| formula | space group | case | method | remark | result |
|---|---|---|---|---|---|
| KNaTa2O6 | Fm-3m | - | ML-HSE06 | - | electronic polarizability 15.6 Å³ per formula unit |
| AgCeBaSe<sub>3</sub> | Cmcm | - | ML-r²SCAN+rVV10 and r²SCAN | - | absolute infrared intensity of the most intense band 374 km/mol |
| Ir<sub>6</sub>Ag | P4/mmm | - | ML-r2SCAN | - | predicted band gap in the presence of spin-orbit coupling 0.00 eV |
| Ru<sub>2</sub>Na<sub>4</sub>OCl<sub>10</sub> | I4/mmm | F atom occupying an O lattice site (F<sub>O</sub>) | ML-r²SCAN+rVV10 with HSE06 band edges | further charges may be stable | (+/0) charge transition level below the CBM 0.97 eV |
| Ru<sub>2</sub>HfSiGe | I4mm | - | ML-r2SCAN | - | root-mean-square Fermi velocity 6.36 ×10⁵ m/s |
| ZrNBr | Pmmn | evaluated at temperature T = 300 K | ML-r²SCAN+rVV10 | - | heat-capacity-weighted anharmonic phonon linewidth as a percentage of frequency 1.78 |
| CuAgAlTe<sub>3</sub> | P2<sub>1</sub>/m | - | ML-r²SCAN+rVV10 | - | imaginary dielectric function ε<sub>2</sub> (interband only) at 3 eV 7.14 |
| RbYC<sub>2</sub>O<sub>6</sub> | C2/c | - | ML-r²SCAN shifted to the HSE06 gap | - | long-wavelength refractive index 1.62 |
| Ba3Sr3La2Tb2O12 | P1 | - | ML-HSE06 | - | optical index n 1.91 |
| Tb4N2S3 | C2/c | at 300 K | ML-r2SCAN | - | 90% thermal conductivity accumulation frequency 126 cm-1 |
| Al<sub>2</sub>GaP<sub>3</sub> | Cc | Pd atom occupying an Al lattice site (Pd<sub>Al</sub>) | ML-r²SCAN, against HSE06's band edges | - | depth of the defect's deepest level from the nearer band edge 1.08 eV |
| CuMoCa<sub>2</sub> | P4/mmm | - | ML-r2SCAN | - | reflectivity for light of wavelength 550 nm 57.7 % |